Machine-learning estimates, not calculations

Y on Zr's site next to a vacancy of Zr in monoclinic ZrO2 (P21/c) was studied in ML-estimated HSE06 hybrid DFT, where its binding energy (neutral defects, positive means attraction) equals 0.03 eV.